## In7SiIrO8 [F-43m], F-on-O substitution (F_O)
ML-HSE06 results
remark: further charges may be stable
transition level above valence band (+1/0): 1.57 eV

## PbGa2Sb2O7 [R32]
ML-r²SCAN+rVV10 results
predicted band gap: 3.40 eV

## KTaO3/LaAl0.25Y0.75O3 heterojunction on a (001) KTaO3 substrate
an ML model of a dielectric-dependent hybrid + spin-orbit coupling results
remark: this method failed a lab check
electron barrier from the first layer into the second: 3.07 eV

## amorphous HfZrLaTaOx (Hf:Zr:La:Ta = 36:31:27:6)
ML-r²SCAN+rVV10 results
remark: a learned potential made the glass
formation energy: -3.71 eV/atom

## Fm-3m Pt(111)/P63/mmc GaS(0001)
ML-r²SCAN+rVV10 with HSE06 band edges results
remark: this method failed a lab check
electron barrier: 0.95 eV

## NiRhSi2 [Pmm2], (100) surface
ML-r²SCAN results
work function: 4.80 eV

## La2S2Se [P-3m1], temperature: 300
ML-r²SCAN results
mean lattice thermal conductivity with one isotope of each element at 300 K by the Boltzmann equation in r2SCAN: 4.3 W/(m K)

## Rb18Hg3H10C14S17 [P4/nmm]
ML-r²SCAN+rVV10 results
predicted band gap: 2.27 eV

## V4Mo3Ir [Pmmm]
ML-r²SCAN results
formation energy: -0.29 eV per atom

## Rb2PuO2Br4 [C2/m]
ML-r²SCAN+U results
formation energy: -2.00 eV per atom

## LaZr2Sn [Cmcm]
ML-r²SCAN results
phonon-limited resistivity at 300 K: 88 μΩ cm

## Ba2SrGe6Ir3Ru3 [I-4m2]
ML-r²SCAN results
phonon-limited resistivity at 300 K: 34.2 μΩ cm

## amorphous MgAlTaSiOx (Mg:Al:Ta:Si = 40:32:22:6)
ML-r²SCAN results
remark: a learned potential made the glass
predicted gap with tail states: 4.04 eV

## KLi5TlCu5Se2 [P4/nmm]
ML-r²SCAN+rVV10 results
bulk modulus: 36.2 GPa

## MnCo4Li6 [I-42m]
ML-r²SCAN results
bulk modulus: 51.9 GPa

## Pnma PtGe(101) on Fm-3m MgS(100)
ML-r²SCAN+rVV10 with HSE06 band edges results
remark: this method failed a lab check
electron barrier: 1.78 eV

## Ca14NiSn7BPd16 [P-1]
ML-r²SCAN results
formation energy: -0.74 eV per atom

## ScAuGe (21-30) [P63mc]
ML-r²SCAN results
work function: 4.06 eV

## Ni2Ga2Si (10-12) [P3m1]
an ML model of the study of adsorption in HSE06+D4 (starting from r²SCAN's structures) results
adsorption energy of S by HSE06+D4: -1.24 eV

## amorphous TiZnInOx (Ti:Zn:In = 48:44:8)
ML-r²SCAN with HSE06's shift results
remark: a learned potential made the glass; this method failed a lab check
predicted Tauc gap: 4.02 eV

## RbNaMoO4 [P3m1], (11-20) surface
ML-r²SCAN results
ionization energy: 6.78 eV

## bilayer SiP
ML-r²SCAN+rVV10 results
remark: this method failed a lab check
work of separation: 0.255 J/m²

## film of Pn-3m Cu2O(110) on F-43m AlSb(110)
ML-r²SCAN+rVV10 with HSE06 band edges results
valence offset (film less substrate): -0.73 eV

## Ba3ScInBi2P2O14 [P21/m], Ba on Bi's site
ML-r²SCAN with HSE06 band edges results
remark: further charges may be stable
transition level above valence band (0/-1): 1.00 eV